ML estimates.

When YScTe3 (Cmcm) is calculated with ML-r2SCAN meta-GGA, the estimated band gap is 0.10 eV.